# Estimates from a network trained on simulations

ML-r2SCAN run on La2GeC2 (I4/mmm) finished: lowest bare plasma energy over all polarisations = 2.37 eV